Surrogate-model predictions

crystal	symmetry	system	method	remark	result
α-Al2O3	-	O_i-Nb_Al pair	ML-HSE06	shallow levels aren't counted	(+3/+2) triple donor level above the valence band 0.2 eV
monoclinic ZrO2	P21/c	Hf on Zr's site next to In on Zr's site	surrogate HSE06	shallow levels aren't counted	(+1/0) donor level above the valence band 0.41 eV